{"compound": "amorphous Ge55Nb14S11Se20", "method": "ML-r²SCAN+rVV10", "remark": "a learned potential made the glass", "density [g/cm³]": 4.99}
{"compound": "Sc₃Ni₂PdGa₃", "space_group": "P6̄2m, #189", "method": "ML-r²SCAN", "formation energy [eV per atom]": -0.72}
{"compound": "MgS₁₋ₓSeₓ (x = 0.1875)/AlAs₁₋ₓPₓ (x = 0.25) interface on a (110) Ge substrate", "method": "ML-HSE06 + SOC", "remark": "this method failed a lab check", "hole barrier from the first layer into the second [eV]": -1.96}
{"compound": "amorphous Ni42Si34Ti17Ga7", "method": "ML-r²SCAN", "remark": "a learned potential made the glass; the modulus is about 15% above a fully relaxed glass's", "Young's modulus [GPa]": 152}
{"compound": "melt-quenched amorphous P₂O₅-B₂O₃ (36 mol% B₂O₃, balance P₂O₅)", "method": "ML-r²SCAN with HSE06's shift", "remark": "a learned potential made the glass; this method failed a lab check", "estimated Tauc gap [eV]": 7.56}
{"compound": "ML BiOCl contacted by ZrSiTe", "method": "ML-r²SCAN+rVV10", "unrelaxed work of separation [J/m²]": 0.20}
{"compound": "Sc₄BiSe₄", "space_group": "P6₃/m, #176", "method": "ML-r²SCAN", "estimated band gap [eV]": 0.00}
{"compound": "Ti₂OS₃", "space_group": "P3̄1m, #162", "method": "ML-HSE", "estimated band gap [eV]": 0.58}